Throughout this document, values are a machine-learned model's estimates of what the named functional would produce, not calculations or measurements. Some random noise has been added.

Within estimated HSE06, the stepwise interstitial binding energy for a vacancy decorated with three In on adjacent substitutional sites in diamond-cubic Ge (Fd-3m) with an interstitial O atom attached (remark: all defects neutral) comes to 2.3 eV.
What does estimated r2SCAN+rVV10 give for the relaxed interfacial work of separation of the Sn(100)-on-Al-terminated V2AlC(0001) interface carrying Mg at 1.00 monolayer coverage (remark: this method has passed no lab check, and failed one on pairs that react)? 1.60 J/m².
Modelling the (W$_\text{Hf}$–Ga$_\text{Hf}$) defect complex in hafnium silicate (HfSiO$_4$) (I4$_1$/amd, No. 141) with estimated HSE06, one finds that the binding energy of the complex (positive means attraction) for neutral pair from neutral constituents is 2.5 eV.
Question: For F on Ge's site next to Sc on Ge's site in zinc-blende SiGe (F-43m, an ordered alloy), what is the complex binding energy (isolated defects minus complex) for neutral pair from neutral constituents in estimated HSE06? Answer: 3.0 eV.
The binding energy (positive if they attract) (between neutral defects) for Se on Ge's site next to interstitial Li in diamond-cubic Ge (Fd-3m), according to estimated HSE06, is 0.34 eV.
The estimated HSE06 prediction for the E_bind (neutral defects, positive if bound) of In on Hf's site next to interstitial Zr in HfZrO4 (Pc, an ordered alloy) is 5.1 eV.
Turning to Mo(110) in contact with Mo-terminated SrMoO3(001) across an interface containing 14.3 atoms/nm² of F (remark: this method has passed no lab check, and failed one on pairs that react), the estimated r2SCAN+rVV10 relaxed adhesion energy (work per area to split the interface, minimized over which surface keeps the impurity) amounts to about 1.4 J/m².
Question: For the interface between Cu(111) and β-gallia-structured Ga2O3(100) containing 0.20 ML of F (remark: this method failed a lab check: a work of adhesion's change between two substrates), what is the impurity-modified work of separation in estimated r2SCAN+rVV10? Answer: 0.7 J/m².
Estimated HSE06 | the Co(i)–Si(O) center in α-quartz GeO2 (#152) | binding energy Eb for neutral pair from neutral constituents (positive if bound) | about 4.5 eV
When Sn substituting for Si at the interface of SiGe(001) with an overlayer of GdSi (remark: an idealized interface) is treated with estimated r2SCAN, the interface segregation energy (referenced to the dopant inside the semiconductor, negative if the best interface site attracts it) is -0.64 eV.
The predicted work of separation (relaxed separated slabs minus the joined interface, per unit area, with the impurity on its preferred side) for the interface between Sn(100) and LaGaO3(120) containing 1.4e15 atoms/cm² of F (remark: not checked against measurements), using estimated r2SCAN, is 0.8 J/m².
Estimated HSE06 puts the interstitial-to-cluster binding energy for the defect in Ge made by adding one Cu atom in an interstitial position to the TeV cluster (remark: all defects neutral) at 3.2 eV.
The estimated HSE06 value of the complex binding energy for neutral pair from neutral constituents (energy cost of separating the pair) for the oxygen–barium complex (O_i–Ba_Hf) in m-HfO2 is about 0.7 eV.
Estimated HSE06 predicts the binding energy (positive if they attract) (between neutral defects) for N on Ge's site next to interstitial Al in diamond-cubic Ge (Fd-3m) to be 2.9 eV.
The defect-pair binding energy (all species neutral, positive for attraction) obtained with estimated HSE06 for the first-neighbour pair formed by In occupying one Mo site and the V_Mo defect in monolayer MoS2 is about 0.97 eV.
